# Properties predicted by machine learning for materials that may not exist (not simulated directly)

compound  symmetry  system  theory  remark  result
tetragonal CaZn2P2  I4/mmm  (1 1 6) surface plane, from the bulk band edges  ML-DFT-r2SCAN  -  ionization potential 4.03 eV
Sc4CoAu3  P4/mmm  -  ML-DFT-r2SCAN  -  plasma frequency 4.81 eV
monoclinic MgI2Te2Se2  C2  -  ML-r2SCAN+rVV10  without LO-TO splitting  highest zone-center phonon frequency 240 cm⁻¹
tetragonal Zn3FeS4  P-4m2  -  ML-DFT-r2SCAN  -  predicted band gap 0.83 eV
monolayer GeS on PdBi2  -  -  ML-r2SCAN+rVV10 with HSE06 band edges  this method failed a lab check  electron barrier 0.83 eV
tetragonal PtCu2Au5  P4/mmm  -  ML-DFT-r2SCAN  -  formation energy -0.03 eV per atom
AgNbO3/Ca0.5Ba0.5HfO3 interface, coherently strained to (001)-oriented KTaO3  -  -  an ML model of a dielectric-dependent hybrid+SOC  this method failed a lab check  electron barrier from the first layer into the second 2.63 eV
orthorhombic BiKS3  Pnma  substitutional vanadium on the potassium site  ML-DFT-HSE06  further charges may be stable  transition level above valence band (+1/0) 1.43 eV
monoclinic CaWN3  C2/m  -  ML-r2SCAN, averaged at 300 K, over all directions  -  mean hole mass 1.69 mₑ
tetragonal HfSnO4  I4/mmm  (4 1 1) surface plane, from the bulk band edges  ML-DFT-HSE06  -  ionization potential 8.31 eV
cubic La5Fe3In2  I213  (3 0 1) surface plane  ML-DFT-r2SCAN  -  surface energy 0.87 J/m²
Ru (10-10)/1L-PtTe2  -  -  ML-r2SCAN+rVV10  -  unrelaxed work of separation 2.34 J/m²